Estimates, from a fitted model

# ML-estimated temperature of fusion [kelvin]
BaCd3F8: 1277
Ti₀.₁₅Be₀.₈₅ (space group P6₃/mmc, hexagonal): 1861
Co₂Si₃: 1535
Cs2Ru6O13 (space group C2/m): 1435
Gd₂Ti: 1394
YRh₃: 1868
Ho₃Ag₂Br₁₁: 882
KSn₂I₅: 617
Pt3Rh2Se2: 1398
La₆Pd₇Ga₁₆: 1346
tantalum(V) iodide: 659
La2Sn: 1815
CeSn₂: 1514
CrPtAl: 1747
LuAl (space group Cmcm, orthorhombic): 1532
Ce₂₆In₉Ru₈: 1098